Estimates, from a fitted model

Table. ML-estimated melting temperature T_m [K].
MnBRh 1627
Cs₂As₃ 894
HgH2 302
NbGe5Re3B 1786
MnGa₄AgO₁₀ 1331
Ta₂AlAgS₆ 1402
P-3m1 La1.83Y0.17O3 2345
LaYb₂Be₂₆Au 1774
Ir₃Se₈ 1366
AlCdBO₄ 1652
CsPr2Br7 958
KNi 712
K₃Rb₂LuCd₂F₁₂ 1182
K6SbP 1016
Sr₂BiVO₆ 1459
TmMnTl 1372
Sn2Sb2O7 1324
CrPtTe 1347
Ce₂₆Ru₈In₉ 1098
Li₃Cu 590
Nb₃.₂Ta₀.₈N₄.₆O₀.₄₈ 2446
Pt₀.₉₇Se₀.₀₄S₁.₉₆ 1310
LiBr₀.₄₅Cl₀.₅₅ 804
Na₂HfS₃ 1463